# ML-estimated dielectric constant of SrZrSi3O9: 8.4
Cs3Ru2Br9 features an ML-estimated relative permittivity of 10.3.